Surrogate-model predictions

## Al(001)/Ta2C(01−12) interface
surrogate r²SCAN+rVV10 results
remark: this method has passed no lab check, and failed one on pairs that react
work of separation W_sep: 3.3 J/m^2

## Pnma Ni3B(001) deposited on Fm-3m Rh(111)
surrogate r²SCAN+rVV10 results
work of separation W_sep: 5.1 J/m^2